Within ML-DFT (r2SCAN), a-HfO2 with an Os3V overlayer (remark: a learned potential made the glass) is found to have a unrelaxed work of separation of 2.69 J/m². Within ML-DFT (r2SCAN), Ca3InGe2MoPd8 (space group P-3m1, No. 164) is found to have a formation energy of -0.56 eV/atom. CuCdSi3As5 (space group Cc) was studied in ML-r2SCAN and r2SCAN+rVV10, where its static dielectric constant equals 14.9. The point defect N_O in SrSO4 (space group Pnma, No. 62) was studied in ML-r2SCAN with HSE06 band edges (remark: further charges may be stable), where its transition level above valence band (0/-1) equals 2.73 eV.